Machine-learning estimates, not calculations

At the ML-HSE level, a Mo atom occupying a Ga lattice site paired with a C atom occupying an O lattice site in beta-gallium sesquioxide (remark: shallow levels aren't counted) shows a (6+/7+) transition level above the valence band of 0.72 eV.
According to ML-predicted HSE, an Y atom occupying a B lattice site paired with a Be atom occupying a B lattice site in h-boron nitride (remark: shallow levels aren't counted) has a (−/0) acceptor level above the valence band of 2.31 eV.
According to ML-predicted HSE, Ar interstitial migration in zinc-blende aluminium arsenide (F-43m) (neutral charge state) has a migration barrier of 1.2 eV.
At the surrogate HSE level, a Cl atom occupying an O lattice site paired with a C atom occupying a Zr lattice site in monoclinic zirconium(IV) oxide (P2_1/c) shows a binding energy Eb (positive = bound) for (C_Zr–Cl_O)′ formed from C_Zr′′ + Cl_O^• of 2.13 eV.
According to surrogate HSE, Al migration by the interstitial mechanism in Cu2O (Pn-3m) (cuprite, charge +3) has a migration barrier of 0.76 eV.
According to surrogate HSE, a P atom occupying a Si lattice site paired with an As atom occupying a Si lattice site in beta-trisilicon tetranitride (remark: shallow levels aren't counted) has a (0/2+) transition level above the valence band of 2.59 eV.
According to ML-predicted r²SCAN, Ru migration by the interstitial mechanism in Al2O3 (C2/m) (θ-phase, charge +4) has a migration barrier of 1.99 eV.
According to ML-estimated HSE, P on N's site next to Ti on Ga's site in wurtzite GaN (P63mc) has a binding energy Eb (positive = bound) for Fermi energy at mid-gap of 0.08 eV.
According to ML-HSE, Sb on Ge's site next to interstitial Li in diamond-cubic Ge (Fd-3m) has a binding energy Eb (positive = bound) for neutral pair from neutral constituents of -0.08 eV.
According to estimated HSE, an interstitial C atom paired with a single vacancy in diamond cubic elemental silicon (Fd-3m) (remark: shallow levels aren't counted) has a (0/+) donor level above the valence band of 0.27 eV.
According to estimated HSE, an interstitial F atom paired with a Be atom occupying a Ga lattice site in CuAu-I ordered In0.5Ga0.5As (P-4m2) (alloy in an ordered configuration) has a binding energy Eb (positive = bound) for neutral pair from neutral constituents of 0.9 eV.
At the ML-predicted HSE level, a vacancy on the O sublattice paired with a N atom occupying an O lattice site in monoclinic hafnium(IV) oxide (P2_1/c) shows a binding energy Eb (positive = bound) for (N_O–V_O)^•••• formed from N_O^•• + V_O^•• of -0.38 eV.